Predictions of a model fitted to DFT for possibly hypothetical materials (not simulated directly).

InTlCaF₈ (space group I4/mcm) by ML-r2SCAN => phonon contribution to the Helmholtz free energy (T = 600 K) -106 meV/atom
KTP-type silver titanyl phosphate by ML-r2SCAN => phonon contribution to the Helmholtz free energy (T = 600 K) -39 meV/atom
LuSbSeS₂ (space group P1) by ML-r²SCAN+rVV10 => phonon contribution to the Helmholtz free energy (T = 600 K) -177 meV/atom
CuK₆B₄O₁₀ (space group P-1) by ML-r2SCAN => phonon contribution to the Helmholtz free energy (T = 600 K) -46 meV/atom
C₁₄F₁₄Cu₂I₂N₄ (space group P-1) by ML-r²SCAN+rVV10 => phonon contribution to the Helmholtz free energy (T = 600 K) -3 meV/atom
KZnGaBr4 (space group P21/m) by ML-r²SCAN+rVV10 => phonon contribution to the Helmholtz free energy (T = 600 K) -252 meV/atom
Mo₂SnO₈ (space group P2₁3) by ML-r2SCAN => phonon contribution to the Helmholtz free energy (T = 600 K) -53 meV/atom
Zn₇Ta₆ (space group P6₃/mmc) by ML-r2SCAN => phonon contribution to the Helmholtz free energy (T = 600 K) -160 meV/atom